Machine-learning estimates, not calculations

1. cubic CsCl(100)/cubic CaS(100): ML-estimated r2SCAN+rVV10 ideal work of separation (W_sep) 0.41 J/m^2
2. tetragonal Fe2B(211)/CsCl-type YbPd(111): ML-estimated r2SCAN+rVV10 ideal work of separation (W_sep) 2.58 J/m^2
3. tetragonal YB4(001)/scheelite-type CaZnF4(001): ML-estimated r2SCAN+rVV10 (remark: this method failed a lab check: work of separation) ideal work of separation (W_sep) 1.96 J/m^2
4. rhombohedral Ca2AsI(10-14)/tetragonal PbTiO3(100): ML-estimated r2SCAN+rVV10 ideal work of separation (W_sep) 1.03 J/m^2